Approximate values: calculated results with some random noise added.

The approximate r2SCAN with HSE06 band edges Schottky barrier height for holes for ScCo2 on Ge(001) (remark: this method failed its lab check) is about 0.7 eV.
Approximate r2SCAN with HSE06 band edges predicts the Schottky barrier height for holes for La on Si(001) to be about 1.0 eV.
In this work, the Schottky barrier height for holes for a NiB(110) (Cmcm)/Sb2Se3(100) (Pnma) stack (remark: this method failed a lab check: a barrier's change between two metals on one substrate) at the approximate r2SCAN+rVV10 with HSE06 band edges level is 1.14 eV.
[approximate r2SCAN+rVV10 with HSE06 band edges] The Schottky barrier height for holes for a NbN(100) (Fm-3m)/SiGe(110) (F-43m) stack (remark: this method failed a lab check: a barrier's change between two metals on one substrate) is 0.0 eV.
For a system consisting of a crystalline RuTa electrode on a-HfSiO4, with 7 interfacial O atoms per nm² (remark: a learned potential made the glass; doubtful), the approximate r2SCAN with HSE06 band edges Schottky barrier height for holes is about 4.03 eV.
Estimated Schottky barrier height for holes for Ru on diamond(001) (remark: this method failed its lab check) (approximate r2SCAN with HSE06 band edges): about 0.40 eV.
[approximate r2SCAN with HSE06 band edges] The Schottky barrier height for holes for a Hf3Ag electrode on a-Al2O3 (remark: a learned potential made the glass; doubtful) is 4.79 eV.
Entry for Sr5Ge3 on SiGe(110): approximate r2SCAN with HSE06 band edges Schottky barrier height for holes = about 0.21 eV.
When monolayer BiOBr on VSe2 (remark: this method failed a lab check: a barrier's change between two contacts, against spectra) is treated with approximate r2SCAN+rVV10 with HSE06 band edges, the Schottky barrier height for holes is about 2.62 eV.
The approximate r2SCAN with HSE06 band edges value of the Schottky barrier height for holes for Nb3Au2 on AlGaSb2(001) (remark: this method failed its lab check) is 0.3 eV.
Next is MoRh3 on AlGaN2(000-1) (remark: this method failed its lab check), where approximate r2SCAN with HSE06 band edges puts the Schottky barrier height for holes at about 2.67 eV.
Within approximate r2SCAN with HSE06 band edges, the Schottky barrier height for holes for Ti5Si3 on ZnTe(110) (remark: this method failed a lab check: a barrier's change between two contacts on one III–V crystal; this method failed a lab check: a barrier's change between two nitrides or other such compounds on Si or Ge) comes to 0.9 eV.
If you need the Schottky barrier height for holes for Ru on Ga2AsSb(110) (remark: this method failed a lab check: a barrier's change between two contacts on one III–V crystal; this method failed a lab check: a barrier's change between two nitrides or other such compounds on Si or Ge), approximate r2SCAN with HSE06 band edges gives 0.41 eV.
For Ir2Si on Cd2SeTe(110) (remark: this method failed its lab check), we find the approximate r2SCAN with HSE06 band edges Schottky barrier height for holes to be 1.41 eV.
With approximate r2SCAN+rVV10 with HSE06 band edges, the Schottky barrier height for holes for I4/mcm Ta2B(101) on R-3m Bi2Te2Se(0001) (remark: this method failed a lab check: a barrier's change between two metals on one substrate) is about 0.00 eV.
In this work, the Schottky barrier height for holes for TaPd2 on InP(110) (remark: this method failed its lab check) at the approximate r2SCAN with HSE06 band edges level is 1.31 eV.
The approximate r2SCAN with hybrid band edges number for the valence band offset (barrier for holes from GaN into Ga0.8Sr0.2O1.4) of an a-Ga0.8Sr0.2O1.4/GaN stack (remark: a learned potential made the glass) is about 1.3 eV.
